Rough figures, taken from calculations and perturbed at random.

The approximate HSE06 number for the binding energy of the complex (neutral defects, energy cost of separating the pair) of an As-on-Ga antisite defect next to a B-on-Ga substitution in zinc-blende gallium arsenide is 0.33 eV.
Q: What is the approximate r²SCAN E_seg (relative to bulk Si0.25Ge0.75) for the Ge/Si0.25Ge0.75(001) heterojunction with an interfacial Ge or Si atom replaced by In (1.59×10¹⁴ per cm²) (remark: the alloy is an ordered stand-in)? A: about -0.11 eV.
Next is the copper interstitial at the interface between In0.25Ga0.75As and the GaAs(001) substrate (1.56×10¹⁴ per cm²), where approximate HSE06 puts the E_seg (relative to bulk In0.25Ga0.75As) at 0.21 eV.
The segregation energy E_seg from the bulk that approximate r2SCAN (VASP, relaxed, force limit: 0.01) assigns to Se for Si in plane 2 (site 2, with 2 Ti and 3 Si as neighbours) at a contact of amorphous Ti0.50Si0.50 on Si, sample 14 is about -1.91 eV.
Modelling MoTe2/MoO3 bilayer (remark: unreliable, as it has next to no gap; this method failed a lab check: barrier for holes) with approximate r2SCAN+rVV10 with HSE06 band edges, one finds that the hole barrier from MoO3 into MoTe2 is about -2.9 eV.
Our approximate r²SCAN estimate of the E_seg (relative to bulk In0.5Ga0.5As) for Ge in place of Ga or In at the interface of In0.5Ga0.5As on InP(001) (1.43×10¹⁴ per cm²) is about 0.02 eV.
This section concerns Bi migration by the vacancy mechanism in SiC (P63mc, 4H, on Si's site, paired with a vacancy of Si, charge +1, unpaired electrons: 2), whose highest saddle-point energy for solute jumps in approximate r²SCAN is 5.1 eV.
The binding energy of the complex ((Hf_{Si}-P_{Si})^{-} formed from Hf_{Si}^{0} + P_{Si}^{-}, energy cost of separating the pair) that approximate PBE0 assigns to a Hf-on-Si substitution next to a P-on-Si substitution in alpha-quartz silica (P3221) (remark: Hf_Si–P_Si(-1) has rearranged away from the named sites; the host may rearrange around Hf_Si–P_Si(-1)) is about 1.4 eV.
The approximate HSE06 value of the metastable transition level ε(4+/3+) measured from the VBM for a Te-site vacancy next to a Te-site vacancy in zinc telluride (F-43m) (remark: v_Te–v_Te can rearrange into a lower defect) is about 0.89 eV.
In the case of the Σ7(123) GB of Ir co-doped with Si (interstitial position 2) and C (interstitial position 3), the ΔE_seg per defect from approximate LDA (VASP, on a learned potential's structure, mesh ang: 32) is about -0.75 eV.
In this work, the binding energy of the complex ((Al_{Hf}-Zr_{Hf})^{+} formed from Al_{Hf}^{+} + Zr_{Hf}^{0}, energy cost of separating the pair) for an Al-on-Hf substitution next to a Zr-on-Hf substitution in polar orthorhombic hafnium oxide (Pca21) (remark: the host may rearrange around Al_Hf(+1)) at the approximate HSE06 level is -0.56 eV.
For the metastable transition level ε(+/0) measured from the VBM of a Si self-interstitial in silicon-I, approximate HSE06 yields 1.1 eV.
What does approximate HSE06 give for the binding energy of the complex (neutral defects, energy cost of separating the pair) of a substitutional S impurity next to a substitutional Sn impurity in diamond-cubic germanium (Fd-3m)? about 0.44 eV.
The hole barrier from LaSF into ZnTe for zinc-blende ZnTe (100) with a PbFCl-type LaSF (001) overlayer, according to approximate r2SCAN+rVV10 with HSE06 band edges, is -2.37 eV.
We report the approximate r²SCAN migration barrier for 3D percolation for vacancy-mediated N diffusion on the O sublattice in rutile titanium dioxide (singly positive) (remark: The test that the top is a first-order saddle didn't settle) as about 1.7 eV.
For crystalline Ta3Ir on amorphous Al2O3 with 4.5 O/nm² between them (remark: a learned potential made the glass), we find the approximate r²SCAN unrelaxed W_ad to be about 2.30 J m⁻².
